Values estimated by a neural network (not first-principles results)

ML-r²SCAN run on amorphous Al33Ta31La23Si13 oxide (remark: a learned potential made the glass) finished: formation energy E_f = -3.23 eV atom⁻¹
ML-r²SCAN run on amorphous Al47Si44La9 oxynitride with 10% N (remark: a learned potential made the glass) finished: formation energy E_f = -2.87 eV atom⁻¹
ML-r²SCAN run on amorphous Si70Ta22Y8 oxynitride with 36% N (remark: a learned potential made the glass) finished: formation energy E_f = -2.21 eV atom⁻¹
ML-r²SCAN run on melt-quenched amorphous Si17.2Y13.4Ti7.6O45.7N16.1 (remark: a learned potential made the glass) finished: formation energy E_f = -2.75 eV atom⁻¹